Values estimated by a neural network for known or invented materials (not first-principles results)

formula & theory & density [g/cm³] \\
\hline
amorphous K$_{26}$Sb$_{74}$ & an ML model of a learned potential & 5.36 \\